Machine-learning estimates, not calculations

{"compound": "I4/mcm CuAl2(101) on Pnma Ni2Ge(101)", "method": "surrogate r²SCAN+rVV10", "work of separation per unit area [J m⁻²]": 3.09}
{"compound": "orthorhombic Ni2Si(001)/cubic TiTc(100) stack", "method": "surrogate r²SCAN+rVV10", "work of separation per unit area [J m⁻²]": 4.78}
{"compound": "hexagonal V2AlC(0001)/cubic CoSi(100) stack", "method": "surrogate r²SCAN+rVV10", "work of separation per unit area [J m⁻²]": 4.68}
{"compound": "F-43m NiMnSb(111) on P-3m1 Sb2Te(0001)", "method": "surrogate r²SCAN+rVV10", "work of separation per unit area [J m⁻²]": 1.66}